formula	space group	theory	interband ε2 (3 eV)
Ca2Au2La	P4/mbm	ML-r²SCAN	4.33